Estimates, from a fitted model

For each compound: ML-estimated formation enthalpy [eV/atom]; ML-estimated highest zone-center phonon frequency [cm⁻¹]; ML-estimated melting point [K]
Ir10In7 is -0.12 230 1600
Pt3C is 0.12 610 1500
Ba2TeO5 is -2.4 730 1800
CoH2 is 0.03 1300 870
Er2TlCrRu2O9 is -2.3 740 1700
NaH3MoO5 is -1.6 2400 660
Mg2Sn2Sc3As7 is -0.77 290 1300
TaSF11 is -2.5 1100 260
Cd2Si is 0.02 210 850
K0.9Cs0.1I is -1.7 110 900
BaGa4O7 is -2.5 840 1900
V2H is -0.13 1000 1600
Ce2VN3 is -1.6 620 2200
ErSi12 is -0.08 480 1200
SrSe2 is -1.5 240 1400
trigonal Cu5Nb4O15 (P-3m1) is -2.0 860 1600
S5Sb3 is -0.28 340 820
Na6Ho2InBr15 is -1.8 230 780
Rb4CaI6 is -1.8 140 870
Ge2V2O is -1.0 480 1500
K9AlSb3P is -0.56 330 1000
FeAg2GeSe4 is -0.29 270 960
KAgPb2Br6 is -1.1 160 650
RbCs2GdCl6 is -2.5 260 1100
Er2O2Te is -3.2 490 2200
triclinic Co7Bi10O18Cl8 (P-1) is -1.3 640 1100
Sr2Zn7F18 is -3.0 510 1200
BaNiC2O6 is -2.0 1500 1400
MnAg2SeS is -0.43 290 1200
Cs2Ba2Y4TiO11 is -3.3 720 2000
La2InTe7 is -1.1 170 1300
Dy2IrO5 (P4/n) is -2.8 700 2000